# Predictions of a model fitted to DFT for materials that may not exist

ML-r2SCAN gives Ga27As26N (Imm2) a formation energy of -0.4 eV atom⁻¹.